Estimates, from a fitted model

# ML-estimated fundamental gap [electronvolts]; ML-estimated thermal conductivity [W/(m K)]; ML-estimated highest phonon frequency [cm⁻¹]
GaInSe3 | 2.12 1.05 280
GaN0.88Sb0.12 | 1.72 20.1 680
Mn0.95Hf0.05MoO4 | 2.86 2.28 920
Ca2Mg0.92Zn0.08Fe2O6 | 2.16 4.70 690
CdAg2TeSe4 | 1.06 0.91 210
Zn0.9Cu0.1In2TeSe3 (P1) | 1.52 1.64 220
Cs0.85K0.15LuZnS3 | 3.27 1.23 350
Sc2BaSe4 | 1.74 1.54 280
RbZn0.1Cd3.9P3O12 (Pnnm) | 4.50 1.86 1100
SiBi0.77Lu0.23Te3 | 0.39 0.67 450
Al4BaO6 | 5.61 4.06 910
Zn0.49S0.7Ga0.3P0.51 | 1.85 3.39 430
BaDyO3 | 4.04 5.2 560
K2In2O5 | 2.85 3.66 640
LiBi3Br2O4 | 2.96 0.92 600
CrNiBa2O6 | 1.20 2.11 780